Machine-learning estimates, not calculations

[surrogate r²SCAN+rVV10] film of Li(110) on TaN-terminated ε-TaN-structured TaN(0001) (remark: this method has passed no lab check, and failed one on pairs that react): work of separation = 2.86 J/m²
[surrogate r²SCAN+rVV10] film of cubic RhSi(100) on rhombohedral TlBiTe2(10-14) (remark: this method failed a lab check: work of separation): work of separation = 1.26 J/m²
[surrogate r²SCAN+rVV10] film of face-centered cubic Ac(111) on α-Li3N(10-10) (remark: this method failed a lab check: work of separation): work of separation = 0.84 J/m²
[surrogate r²SCAN+rVV10] film of hexagonal WSe2(0001) on trigonal Ho2O2Se(0001): work of separation = 0.34 J/m²
[surrogate r²SCAN+rVV10] film of Mo(110) on KTaO3(110) (remark: this method failed a lab check: a work of adhesion's change between two substrates): work of separation = 1.59 J/m²
[surrogate r²SCAN+rVV10] film of cubic PtSn2(111) on rhombohedral Ba2NF(10-14) (remark: this method failed a lab check: work of separation): work of separation = 1.11 J/m²
[surrogate r²SCAN+rVV10] film of tetragonal Sr2Nb5O9(001) on cubic SrF2(110) (remark: this method failed a lab check: work of separation): work of separation = 0.93 J/m²
[surrogate r²SCAN+rVV10] film of hexagonal Hf(0001) on orthorhombic BaPdS2(110) (remark: this method failed a lab check: work of separation): work of separation = 3.2 J/m²
[surrogate r²SCAN+rVV10] film of cubic antiperovskite K3OI(110) on orthorhombic PbO(100): work of separation = 0.25 J/m²
[surrogate r²SCAN+rVV10] film of t-HfO2(100) on orthorhombic P(010): work of separation = 0.41 J/m²
[surrogate r²SCAN+rVV10] film of hexagonal Hf2S(0001) on monoclinic SrNb2O6(101) (remark: this method failed a lab check: work of separation): work of separation = 2.81 J/m²
[surrogate r²SCAN+rVV10] film of tetragonal Sn(100) on tetragonal Pd4S(100): work of separation = 2.82 J/m²
[surrogate r²SCAN+rVV10] film of rhombohedral NiS(11-20) on MAX-phase Zr2InN(0001): work of separation = 4.1 J/m²
[surrogate r²SCAN+rVV10] film of tetragonal MoSi2(001) on orthorhombic Ag2BaSnS4(001) (remark: this method failed a lab check: work of separation): work of separation = 1.16 J/m²
[surrogate r²SCAN+rVV10] film of CrSi2-type TaGe2(0001) on hexagonal Zr(0001): work of separation = 4.02 J/m²
[surrogate r²SCAN+rVV10] film of rhombohedral NaNO3(0001) on cubic C(111): work of separation = 1.98 J/m²
[surrogate r²SCAN+rVV10] film of D03-ordered Fe3Al(100) on cubic Laves phase MgCu2(111): work of separation = 3.17 J/m²
[surrogate r²SCAN+rVV10] film of tetragonal Pd4Se(100) on monoclinic HgCdO2(11-1) (remark: this method failed a lab check: work of separation): work of separation = 1.53 J/m²
[surrogate r²SCAN+rVV10] film of rhombohedral PtTe(0001) on orthorhombic ScGe(001): work of separation = 1.06 J/m²
[surrogate r²SCAN+rVV10] film of cubic ScS(100) on tetragonal Ta2Si(112): work of separation = 1.9 J/m²
[surrogate r²SCAN+rVV10] I4/mmm In(110) on Fddd RuGa2(010) (remark: this method failed a lab check: work of separation): work of separation = 2.11 J/m²
[surrogate r²SCAN+rVV10] film of monoclinic HfS3(001) on cubic ErNiSb(110): work of separation = 1.22 J/m²
[surrogate r²SCAN+rVV10] film of orthorhombic TaNi3(010) on α-NaFeO2-type KBiS2(10-14) (remark: this method failed a lab check: work of separation): work of separation = 2.67 J/m²
[surrogate r²SCAN+rVV10] film of tetragonal PaAs2(001) on α-Al(100): work of separation = 1.35 J/m²